Surrogate-model predictions

ML-estimated r²SCAN+rVV10 gives R-3m PtCoO2(0001) on R-3m Ba3Nb2O8(0001) (remark: this method failed a lab check: work of separation) a work of separation of 0.85 J m-2.
ML-estimated r²SCAN+rVV10 predicts that PdCoO2(01−12) with a Re(0001) overlayer (remark: this method has passed no lab check, and failed one on pairs that react) has a work of separation of 2.81 J m-2.
ML-estimated r²SCAN+rVV10 gives the rutile-type RuO2(110)/tetragonal RbAlF4(100) interface (remark: this method failed a lab check: work of separation) a work of separation of 0.76 J m-2.
ML-estimated r²SCAN+rVV10 gives the delafossite PtCoO2(0001)/monoclinic ZrTe3(001) interface a work of separation of 2.64 J m-2.
ML-estimated r²SCAN+rVV10 gives P4/mbm V3B2(201) on P-4m2 AlGaAs2(100) [zincblende (110)] (remark: this method failed a lab check: work of separation) a work of separation of 2.5 J m-2.
ML-estimated r²SCAN+rVV10 gives the cubic RuAl(110)/CsCl-type TiTc(100) interface a work of separation of 4.61 J m-2.
ML-estimated r²SCAN+rVV10 predicts that the face-centered cubic Pt(110)/orthorhombic Ba2PdF6(100) interface (remark: this method failed a lab check: work of separation) has a work of separation of 0.97 J m-2.
ML-estimated r²SCAN+rVV10 predicts that Pm-3m ScPt3(100) on Aem2 Bi2TeO5(100) (remark: this method failed a lab check: work of separation) has a work of separation of 1.9 J m-2.
ML-estimated r²SCAN+rVV10 gives the cubic ScAl3(100)/L12 ThRh3(100) interface a work of separation of 6.61 J m-2.
ML-estimated r²SCAN+rVV10 gives the pyrite-type PdAs2(111)/hexagonal C(0001) interface a work of separation of 0.47 J m-2.
ML-estimated r²SCAN+rVV10 gives the 3C-Ag(100)/γ-Ni(100) interface a work of separation of 2.92 J m-2.
ML-estimated r²SCAN+rVV10 predicts that the cubic Laves phase YRh2(110)/tetragonal CrO2(101) interface has a work of separation of 3.43 J m-2.
ML-estimated r²SCAN+rVV10 gives the cubic LaS(100)/face-centered cubic Al(100) interface a work of separation of 1.28 J m-2.
ML-estimated r²SCAN+rVV10 gives the hexagonal TaB2(0001)/tetragonal Pr2O2Te(103) interface (remark: this method failed a lab check: work of separation) a work of separation of 1.85 J m-2.
ML-estimated r²SCAN+rVV10 gives Pm-3m Cu3Au(110) on P-31m BaSb2O6(10-11) (remark: this method failed a lab check: work of separation) a work of separation of 1.36 J m-2.
ML-estimated r²SCAN+rVV10 gives the γ-Ni(111)/Pu2C3-type Y2C3(110) interface a work of separation of 2.74 J m-2.
ML-estimated r²SCAN+rVV10 gives Fd-3m ZrW2(111) on Pm-3m NbIr3(111) a work of separation of 5.97 J m-2.
ML-estimated r²SCAN+rVV10 predicts that the ζ-Fe2N-type W2C(010)/cubic HfRu(110) interface has a work of separation of 4.68 J m-2.
ML-estimated r²SCAN+rVV10 gives I-42d SiO2(001) on P213 OsSi(100) a work of separation of 2.65 J m-2.
ML-estimated r²SCAN+rVV10 predicts that the orthorhombic LaYO3(110)/orthorhombic OsP2(001) interface has a work of separation of 1.6 J m-2.
ML-estimated r²SCAN+rVV10 gives the hexagonal LaGa2(0001)/cubic BeSe(111)A interface (remark: this method failed a lab check: work of separation) a work of separation of 1.78 J m-2.
ML-estimated r²SCAN+rVV10 gives the Fe2P-type Pd2Si(10-10)/rhombohedral HgIn(10-14) interface a work of separation of 2.09 J m-2.
ML-estimated r²SCAN+rVV10 predicts that the tetragonal FePt(001)/hexagonal YSi2(10-10) interface has a work of separation of 3.82 J m-2.
ML-estimated r²SCAN+rVV10 gives Fm-3m Cu(110) on P42/mnm V8N(100) a work of separation of 4.26 J m-2.